Machine-learning estimates, not calculations

estimated r²SCAN+rVV10 gives Pm-3m ScPt (110) on Fd-3m MgAl2O4 (110) (remark: this method failed a lab check: work of separation) a work of separation of 1.8 J/m².
estimated r²SCAN+rVV10 predicts that the Al (001)/SiC (110) (zinc blende type) interface (remark: this method failed its lab check) has a work of separation of 2.58 J/m².
estimated r²SCAN+rVV10 gives Fm-3m Co (111) on P63/mcm Nb5N6 (0001) a work of separation of 2.54 J/m².
estimated r²SCAN+rVV10 gives the Sn (100)/CuAl2-type W2B (101) interface (remark: this method has passed no lab check, and failed one on pairs that react) a work of separation of 2.92 J/m².
estimated r²SCAN+rVV10 predicts that R-3 MgTiO3(0001) on I-42d SiO2(101) has a work of separation of 1.23 J/m².
estimated r²SCAN+rVV10 predicts that Fm-3m Rh (100) on I4/mmm WSi2 (101) has a work of separation of 5.03 J/m².
estimated r²SCAN+rVV10 predicts that Cmcm TlI (010) on I-42d CdSiAs2 (110) has a work of separation of 0.29 J/m².
estimated r²SCAN+rVV10 predicts that the Cu3Au (111)/scheelite-type HfGeO4 (112) interface (remark: this method failed a lab check: a work of adhesion's change between two substrates) has a work of separation of 1.54 J/m².
estimated r²SCAN+rVV10 predicts that Pm-3m VTc (111) on R-3m RbLuSe2 (0001) (remark: this method failed a lab check: work of separation) has a work of separation of 0.46 J/m².
estimated r²SCAN+rVV10 gives I41/amd Sn (110) on Pnma SnS (100) (remark: this method failed a lab check: work of separation) a work of separation of 0.45 J/m².
estimated r²SCAN+rVV10 gives P4/mbm Mo3B2(100) on P63/mmc NiAs(10-10) a work of separation of 3.32 J/m².
estimated r²SCAN+rVV10 predicts that Fm-3m HoTe (100) on I-42d MgGeAs2 (001) (remark: this method failed a lab check: work of separation) has a work of separation of 1.12 J/m².